# Approximate values from a learned model for real and hypothetical materials (not first-principles results)

With ML-DFT-r2SCAN, we obtain for a (30-31) slab of LaZrTa3O11 in P6_322 a surface formation energy of 1.2 J/m2. Calculations on a stack with a mixed oxide of lanthanum (75%) and europium (25%) between amorphous SiO2 and amorphous HfO2 with ML-DFT-r2SCAN (remark: a learned potential made the glass; this method failed a lab check; the HfO2 is largely crystalline) yield a change in threshold voltage of -0.60 V. Calculations on Ba2FeSnGeO7 in P-1 with ML-r2SCAN+U yield a predicted energy gap of 1.4 eV. Calculations on ML antimonene supported on Co(0001) with ML-r2SCAN+rVV10 yield an ideal work of separation (unrelaxed) of 1.5 J/m2.